Estimates, from a fitted model

Columns: ML-estimated Young modulus [gigapascals]; ML-estimated Debye temperature [K]
cubic Zr0.75Nb0.25C0.91 (#225) 430 694
HfAg2O7 100 304
YB2Si2 210 582
V3Ni 240 484
Ta0.94V0.06C 513 597
V1.69Mn0.31 150 434
Hf2Ge0.4Si0.6 240 334
Ni0.88Cr0.12 240 472